To the reader: each result here is what a machine-learned model estimates the named functional would give, not a calculation or measurement. Some random noise has been added.

The ML-estimated HSE06 incremental binding energy (separate cluster and interstitial minus the combined complex, all neutral) for Ge containing a single nickel interstitial attached to a vacancy decorated with four C on adjacent substitutional sites is 1.8 eV.
The ML-estimated HSE06 data give the association energy for neutral pair from neutral constituents (positive = bound) for Zn$_\text{i}$–B$_\text{Ge}$ in zincblende SiGe (No. 216, an ordered alloy) as 0.9 eV.
The binding energy (positive if they attract) (between neutral defects) that ML-estimated HSE06 assigns to the Zr$_{\mathrm{Si}}$–Ca$_{\mathrm{Si}}$ complex in diamond cubic elemental silicon (Fd$\bar{3}$m, No. 227) is 2.59 eV.
Density functional theory with ML-estimated HSE06 puts the binding energy (positive if they attract) (between neutral defects) for Cu on Si's site next to Nb on Ge's site in zinc-blende SiGe (F-43m, an ordered alloy) at 2.03 eV.
Estimated total association energy (energy released when the vacancy and all dopants come together, all species neutral) for a vacancy whose nearest neighbours include two In and two Bi in diamond-cubic Ge (#227) (ML-estimated HSE06): 5.0 eV.
Within the ML-estimated HSE06 approximation, the binding energy (positive if they attract) (between neutral defects) for vanadium at an interstitial site paired with Ag on a lattice site in diamond cubic Si takes the value 2.4 eV.
The ML-estimated HSE06 functional places the binding energy E_b for neutral defects (positive if bound) for a Zn interstitial defect paired with a Ca substitutional on Si in zincblende SiGe (an ordered alloy) at 2.7 eV.
Evaluating the binding energy for neutral pair from neutral constituents (positive = bound) for O on Si's site next to interstitial Cu in zinc-blende SiGe (F-43m, an ordered alloy) with ML-estimated HSE06 gives about 1.7 eV.
The predicted binding energy of the complex (neutral pair from neutral constituents, energy released on pairing) for a boron interstitial next to a hafnium dopant on a silicon site (B_i–Hf_Si) in zincblende Si0.5Ge0.5 (alloy with ordered site occupancy), using ML-estimated HSE06, is 1.1 eV.
The ML-estimated HSE06 functional places the binding energy (positive if they attract) (between neutral defects) for Ga on Si's site next to interstitial B in zinc-blende SiGe (F-43m, an ordered alloy) at 1.4 eV.
For the E_bind for neutral pair from neutral constituents (positive = bound) of the Al-Cr pair (AlGe–CrGe) in Ge (germanium), ML-estimated HSE06 yields about -0.17 eV.
The table lists the ML-estimated HSE06 binding energy of the complex (neutral pair from neutral constituents, > 0 is attractive) for a complex of the vanadium interstitial and boron at the germanium position in zinc-blende Si0.5Ge0.5 (F-43m, chemically ordered alloy) as 0.91 eV.
For Na_Ge-Nb_i in zinc-blende GeSi (alloy in an ordered configuration), the binding energy of the complex for neutral pair from neutral constituents (> 0 is attractive) expected from ML-estimated HSE06 is 2.2 eV.
With ML-estimated HSE06, the Eb (positive means attraction) for neutral defects for the O–Ag complex (Oᵢ–Ag(Ge)) in zinc-blende SiGe (F-43m, long-range-ordered alloy) is 0.92 eV.
